Properties predicted by machine learning for known or invented materials (not calculations)

orthorhombic Ti₄ErTbNa₂O₁₂ (space group Pmn2₁, no. 31) was studied in ML-r²SCAN, where its electron band mass equals 1.3 m_0.
Within ML-r²SCAN, monoclinic Cr₂GaNa₃S₆ (space group C2/m, no. 12) is found to have a formation energy per atom of -1.2 eV/atom.
Within ML-r²SCAN+rVV10 with HSE06 band edges, a vacant hydrogen site in triclinic C₆H₄AgN₃O₃ (space group P1̄, no. 2) (remark: further charges may be stable) is found to have a trap level Et − Ev (0/-1) of 2.0 eV.
monoclinic Bi₂Ge₂O₇ (space group P2₁/c, no. 14) was studied in ML-r²SCAN (remark: without LO-TO splitting), where its top zone-centre optical mode equals 876 cm-1.
Within ML-r²SCAN, tetragonal Pt₄Pd₄Ta (space group I4/mmm, no. 139) is found to have an ωp of 5.0 eV.
Within ML-r²SCAN, monoclinic Hf₂Au₃LiO₆ (space group C2/m, no. 12) is found to have a formation energy per atom of -2.2 eV/atom.
monoclinic Ru₃SrO₈ (space group C2/m, no. 12) was studied in ML-r²SCAN+U, where its formation energy per atom equals -1.5 eV/atom.
a Ti₃Au gate on amorphous Al₂O₃ was studied in ML-r²SCAN (remark: a learned potential made the glass; this method failed a lab check), where its gate electrode EWF equals 3.8 eV.
Within ML-PBEsol, the (0001) surface plane of rhombohedral Al₂N (space group R3̄m, no. 166) is found to have an E_vac − EF of 4.4 eV.
Within ML-r²SCAN, the (101̄0) surface plane of trigonal YLu (space group P3̄, no. 147) is found to have an E_vac − EF of 3.2 eV.
(Tc,Ti)Ox-inserted amorphous SiO₂/HfO₂ (inserted cations: 50% Tc, 50% Ti) was studied in ML-r²SCAN (remark: a learned potential made the glass; this method failed a lab check; the HfO2 is largely crystalline), where its shift in threshold voltage equals -0.22 V.
the PtTe/1L MoS₂ contact was studied in ML-r²SCAN+rVV10 with HSE06 band edges (remark: this method failed a lab check), where its ΦBn equals 0.7 eV.
Within ML-r²SCAN, triclinic Ca₃Ti₄V₂Ge₅Pt₂C₃ (space group P1, no. 1) is found to have a predicted electronic band gap of 0.0 eV.
Within ML-r²SCAN+rVV10, amorphous In₀.₆₅W₀.₂₁Sn₀.₁₄Ox (remark: a learned potential made the glass) is found to have a density ρ of 6.9 g/cm^3.
Within ML-r²SCAN+rVV10, orthorhombic GaCo₃Ta₃SiAs (space group C222, no. 21) (remark: without LO-TO splitting) is found to have a top zone-centre optical mode of 375 cm-1.
amorphous Zr–Cu–Ti–B (49 at.% Zr, 18 at.% Cu, 8 at.% Ti and 25 at.% B) was studied in ML-r²SCAN (remark: a learned potential made the glass), where its per-atom formation energy equals -0.2 eV/atom.
monoclinic PuNp₂K₃Te₆ (space group C2/m, no. 12) was studied in ML-r²SCAN+rVV10, where its electron band mass equals 11 m_0.
Within ML-r²SCAN+U, triclinic Cu₈Cr₂Ti₅SiO₁₈ (space group P1, no. 1) is found to have a bulk elastic modulus of 125 GPa.
Within an ML model of the study of adsorption in HSE06+D4 (starting from r²SCAN's structures), the (011̄2) surface plane of rhombohedral Ru₃Ir₂Li₃ (space group R3m, no. 160) is found to have a ΔE_H* (HSE06+D4) of -1.1 eV.
Within ML-r²SCAN, tetragonal AlZn₂CuCa₄ (space group P4/nbm, no. 125) is found to have a formation energy per atom of -0.2 eV/atom.
Within ML-r²SCAN+rVV10 with HSE06 band edges, the Cu(100)/1L antimonene contact (remark: this method failed a lab check) is found to have a ΦBn of 0.7 eV.
the Co(0001)–Ti-terminated aluminium diboride-type TiB₂(0001) interface was studied in ML-r²SCAN+rVV10 (remark: this method failed a lab check), where its work of interfacial separation per unit area equals 5.2 J m⁻².
Within ML-r²SCAN, the (20-1) surface of Y3HoSi3 (space group C2/m) is found to have an E_vac − EF of 2.8 eV.
Within ML-r²SCAN, Cs2Nb3Co2Ni7Sb3O30 (space group P-1) is found to have a predicted electronic band gap of 0.2 eV.
The (001) surface plane of monoclinic Ga₂BaAs₂ (space group P2₁/c, no. 14) was studied in an ML model of the study of adsorption in HSE06+D4 (starting from r²SCAN's structures), where its adsorption energy E_ads of CO calculated using HSE06 with the D4 dispersion correction equals -0.4 eV.
Within ML-HSE06, Se vacancy in MgHg3Se4 (space group P-43m) (remark: further charges may be stable) is found to have a trap level Et − Ev (+1/0) of 0.7 eV.
Within ML-r²SCAN with HSE06 band edges, a vacant bismuth site in cubic BiSr₂As₃O₁₁ (space group P2₁3, no. 198) (in the growth that favours it most) (remark: further charges may be stable) is found to have an E_form (EF at midgap) of 2.8 eV.
Within ML-r²SCAN, amorphous In₀.₆₃Zn₀.₂Si₀.₁₇Ox (remark: a learned potential made the glass) is found to have a static k value of 13.
rhombohedral RhAl₃O₆ (space group R3, no. 146) was studied in ML-r²SCAN, where its static dielectric constant ε0 equals 10.
Within ML-HSEsol, monoclinic Sn₈LiRb₄OBr₁₉ (space group P2, no. 3) is found to have a formation energy per atom of -1.1 eV/atom.
Within ML-r²SCAN, amorphous Si78Y22 oxide (remark: a learned potential made the glass) is found to have a static k value of 6.3.
the Si₀.₆₈₇₅Ge₀.₂₁₈₇₅Sn₀.₀₉₃₇₅–SiSn (6.25% Sn) heterointerface on a (001) Si₀.₇₅Ge₀.₂₅ substrate was studied in ML-HSE06+SOC (remark: this method failed a lab check), where its VBO (Si₀.₆₈₇₅Ge₀.₂₁₈₇₅Sn₀.₀₉₃₇₅ − Si₀.₉₃₇₅Sn₀.₀₆₂₅) equals 0.3 eV.